Machine-learning estimates, not calculations

Crystal & Symmetry & System & Method & Result \\
\hline
α-Al2O3 & R-3c & one Si atom in place of a host Al atom next to the Be_Al substitutional defect & surrogate HSE06 & binding energy of the pair in charge state +1 0.24 eV \\
4H-SiC & - & one Zn atom in place of a host C atom next to Se on the Si sublattice & surrogate HSE06 & charge-neutral pair binding energy 4.55 eV \\
wurtzite GaN & - & one Y atom in place of a host Ga atom in the first coordination shell of a single I atom replacing N & estimated HSE06 & binding energy with the Fermi level at mid-gap 0.15 eV \\
β-gallium oxide & - & complex formed by a W substitutional on Ga and a vanadium interstitial defect & ML-estimated HSE & binding energy (positive if they attract) (between neutral defects) 0.79 eV \\
polar orthorhombic HfO2 & - & interstitial H next to interstitial Li & ML-estimated HSE06 & complex binding energy for total charge -2 0.36 eV \\
zinc-blende ZnTe & - & Hf_Zn-Mn_i pair & surrogate HSE06 & binding energy (positive if they attract) (Hf_Zn(0) + Mn_i(+1) → Hf_Zn–Mn_i(+1)) 0.67 eV \\
zinc-blende GaP & F-43m & Be_Ga-Li_Ga complex & ML-predicted HSE06 & complex binding energy for total charge -2 -0.14 eV \\
zincite (ZnO) & - & Ag on Zn's site next to interstitial C & ML-estimated HSE06 & binding energy (Fermi level at mid-gap) 1.57 eV \\
bixbyite Y2O3 & - & Ag on Y's site next to W on Y's site & surrogate HSE06 & neutral complex dissociation energy 5.8 eV \\
bixbyite In2O3 & - & complex of a Li atom at an interstitial site and a Ni interstitial & ML-predicted HSE06 & charge-conserving binding energy for Li_i(+1) + Ni_i(+1) → Li_i–Ni_i(+2) -0.29 eV \\
rutile SnO2 & P42/mnm & nearest-neighbor pair of substitutional Si on the Sn sublattice and a C atom occupying an O site & surrogate HSE06 & binding energy in the neutral charge state 1.36 eV \\
zircon (ZrSiO4) & - & B in place of one Si atom paired with a Si vacancy & estimated HSE06 & charge-conserving binding energy for B_Si(+1) + v_Si(0) → B_Si–v_Si(+1) 1.12 eV \\
In0.5Ga0.5As, with In and Ga in alternate (001) planes (the real alloy is mostly random) & - & Zn_Ga substitutional defect paired with Ti at a site normally held by In at nearest-neighbour distance & surrogate HSE06 & binding energy (positive if they attract) (between neutral defects) 0.92 eV \\
monoclinic ZrO2 & - & Si_O-Ti_Zr pair & estimated HSE06 & binding energy (positive if they attract) (Si_O(+4) + Ti_Zr(0) → Si_O–Ti_Zr(+4)) 1.35 eV \\
A-type La2O3 & - & Sc_La-Cu_i complex & surrogate HSE06 & stabilization energy of the pair in Sc_La(0) + Cu_i(+1) → Sc_La–Cu_i(+1) 0.51 eV \\
diamond & - & In_C-N_i pair & ML-HSE06 & binding energy of the complex formed via In_C(0) + N_i(0) → In_C–N_i(0) 2.93 eV \\
wurtzite AlN & - & complex of a C_N substitution and interstitial Li & ML-predicted HSE06 & binding energy of the 0 complex 0.98 eV \\
diamond cubic Si & Fd-3m & complex of silver on the silicon site and aluminum on the silicon site & ML-estimated HSE06 & binding energy (positive if they attract) (Ag_Si(+1) + Al_Si(-1) → Ag_Si–Al_Si(0)) 1.21 eV \\
fluorite CeO2 & - & Sc-on-Ce substitution next to one Co atom in an interstitial position & ML-estimated HSE06 & E_B (neutral) 3.26 eV \\
zinc-blende GaAs & - & nearest-neighbor pair of a hafnium atom occupying a gallium site and a Cu_Ga substitution & surrogate HSE06 & binding energy for E_F pinned at mid-gap 0.64 eV \\
bulk hexagonal BN & - & nearest-neighbor pair of interstitial potassium and fluorine substituting for nitrogen & ML-HSE06 & pair binding energy (F_N(-1) + K_i(+1) → F_N–K_i(0)) 2.68 eV \\
fluorite calcium difluoride & - & vanadium interstitial adjacent to an Al substitutional on Ca & ML-HSE06 & association energy (neutral pair from neutral constituents, positive = bound) 1.75 eV \\
rutile TiO2 & P42/mnm & F_O-Na_Ti pair & ML-estimated HSE06 & association energy for F_O(+1) + Na_Ti(-1) + h⁺ → F_O–Na_Ti(+1) 0.56 eV \\
tungstenite (WS2) & P63/mmc & Mn occupying one W site as a nearest neighbour of Al occupying one W site & ML-predicted HSE06 & energy lowering upon pairing, Al_W(-1) + Mn_W(+1) → Al_W–Mn_W(0) 0.5 eV \\